Estimates for ideal, clean interfaces

When a film of R3̄c Ti₂O₃(0001) on P6₃/mmc GaSe(0001) is calculated with ML-r2SCAN+rVV10 (remark: this method failed a lab check: work of separation), the work of separation per unit area is 0.81 J/m².
We ran ML-r2SCAN+rVV10 on Ni(111) on pseudobrookite-type Ta₃N₅(110) (remark: this method failed its lab check) and found that its interface separation energy is 2.25 J/m².
When a film of Fm3̄m Yb(100) on Fm3̄m Pt(111) is calculated with ML-r2SCAN+rVV10, the work of separation per unit area is 3.96 J/m².
We ran ML-r2SCAN+rVV10 on a film of Pnma SrHfO₃(010) on Pnma CuSbS₂(001) and found that its work of separation per unit area is 0.75 J/m².
We ran ML-r2SCAN+rVV10 on a film of P3̄m1 NiTe₂(0001) on P6₃/mmc WB₂(0001) and found that its work of separation per unit area is 2.58 J/m².
When a film of Fd3̄m LaPt₂(111) on P4/ncc Sr₃SiO₅(110) is calculated with ML-r2SCAN+rVV10 (remark: this method failed a lab check: work of separation), the work of separation per unit area is 1.69 J/m².
When Pm-3m MgAg(100) on R-3m LiPb(01-12) is calculated with ML-r2SCAN+rVV10, the work of separation per unit area is 1.28 J/m².
We ran ML-r2SCAN+rVV10 on Pm-3m YB6(111) on I4/mcm Ta2Si(112) and found that its work of separation per unit area is 3.37 J/m².
We ran ML-r2SCAN+rVV10 on a film of Pnma Co₂Si(100) on Fm3̄m NaF(100) (remark: this method failed a lab check: work of separation) and found that its work of separation per unit area is 0.93 J/m².
We ran ML-r2SCAN+rVV10 on a film of Pm3̄m YbIn(111) on Fm3̄m Al(111) and found that its work of separation per unit area is 1.62 J/m².
When a film of P3̄m1 Sc₂C(0001) on Fm3̄m InTe(110) is calculated with ML-r2SCAN+rVV10, the work of separation per unit area is 2.32 J/m².
When a film of I4/mmm TiAl₃(001) on R3̄m Bi₃Se₄(0001) is calculated with ML-r2SCAN+rVV10, the work of separation per unit area is 2.02 J/m².